Approximate values from a learned model for known or invented materials (not simulated directly).

When a Zn_Mg center in Mg₃Al₁₄O₂₄ (Cm, No. 8) is calculated with ML-r2SCAN with HSE06 band edges (remark: further charges may be stable), the (0/+) charge transition level above the VBM is 1.21 eV.
When S vacancy in C15H14O4S (P-1) is calculated with ML-DD-RSH-CAM (remark: further charges may be stable), the (0/+) charge transition level above the VBM is 1.27 eV.